A fitted model's guesses for real and hypothetical materials (not first-principles results)

Calculations on a Sr0.5Ba0.5TiO3/potassium tantalate heterostructure, pseudomorphic on NdScO3(001) with an ML model of a dielectric-dependent hybrid + spin-orbit coupling (remark: this method failed a lab check) yield a valence band step from the second layer to the first layer of 0.38 eV. Calculations on Ta3Bi on amorphous SiO2 with ML-r2SCAN (remark: a learned potential made the glass; this method failed a lab check) yield an effective work function of 4.24 eV.